ML-DFT (r2SCAN) gives the Sr-Y-Rh compound SrYRh₂ (No. 123) a predicted bandgap energy of 0.00 eV.

ML-r²SCAN+rVV10 gives C₁₄H₁₈N₂O₅Zn (No. 15) a predicted bandgap energy of 3.49 eV.